Surrogate-model predictions

- β-Ga2O3 in C2/m, Ge at a Ga site next to a Na_i interstitial: ML-estimated HSE06 (remark: shallow levels aren't counted) location of ε(+2/0) above the valence band edge 4.03 eV
- rutile SnO2, nearest-neighbor pair of silicon replacing an oxygen atom and a phosphorus atom occupying a tin site: ML-predicted HSE06 (remark: shallow levels aren't counted) transition level for +3/+1 relative to the VBM 2.03 eV
- wurtzite AlN, 1NN complex of Ti at a site normally held by Al with the Fe interstitial: ML-predicted HSE06 (remark: shallow levels aren't counted) ε(+3/+2) − E_V 0.5 eV
- polar orthorhombic HfO2, 1NN complex of the W-on-Hf substitution with Y occupying one Hf site: surrogate HSE06 (remark: shallow levels aren't counted) 0/-1 level, VBM-referenced 3.68 eV
- sphalerite ZnSe, Al on Zn's site next to a vacancy of Se: ML-estimated HSE06 (remark: shallow levels aren't counted) (+3/+1) level measured from the valence band maximum 0.98 eV
- zircon, ZrSiO4, nearest-neighbour configuration of one In atom in place of a host Zr atom and C on the O sublattice: ML-predicted HSE06 (remark: shallow levels aren't counted) -2/-3 thermodynamic level (from VBM) 4.25 eV
- rutile GeO2 in P42/mnm, Sc-on-Ge substitution and Br at a site normally held by O on neighbouring sites: surrogate HSE06 (remark: shallow levels aren't counted) +1/0 ionization level above the VBM 0.66 eV
- 4H-SiC, I_C-V_Si pair: ML-predicted HSE06 (remark: shallow levels aren't counted) +2/+1 thermodynamic level (from VBM) 0.99 eV
- c-BN, extra Fe atom between lattice sites and Be at a site normally held by B on neighbouring sites: ML-HSE06 (remark: shallow levels aren't counted) 0/-1 ionization level above the VBM 4.98 eV
- HfZrO4 in Pc, Fe_Zr-S_O complex, an ordered alloy: ML-estimated HSE06 (remark: shallow levels aren't counted) location of ε(-1/-2) above the valence band edge 3.23 eV
- wurtzite GaN in P63mc, chromium atom at an interstitial site beside a phosphorus atom occupying a nitrogen site: estimated HSE06 (remark: shallow levels aren't counted) thermodynamic charge transition level (+1/0) from the valence band 2.74 eV
- tetragonal SrTiO3, complex of one Mg atom in place of a host Sr atom and P at a site normally held by O at nearest-neighbour separation: ML-estimated HSE06 (remark: shallow levels aren't counted) ε(+3/+1) − E_V 2.07 eV
- β-Si3N4 in P63/m, Mg on Si's site next to Zr on Si's site: ML-HSE06 (remark: shallow levels aren't counted) thermodynamic charge transition level (+1/0) from the valence band 0.16 eV
- diamond cubic Si in Fd-3m, nearest-neighbour configuration of Pt at a site normally held by Si and interstitial Si: estimated HSE06 (remark: shallow levels aren't counted) 0/-1 ionization level above the VBM 0.93 eV
- α-Al2O3, complex of substitutional Fe on the Al site and interstitial H at nearest-neighbour separation: surrogate HSE06 (remark: shallow levels aren't counted) +2/+1 ionization level above the VBM 0.7 eV
- InGaZnO4 in P2/m, nearest-neighbor pair of a Fe_i interstitial and Fe replacing a Zn atom, an ordered alloy: estimated HSE06 (remark: shallow levels aren't counted) (+1/0) level measured from the valence band maximum 2.88 eV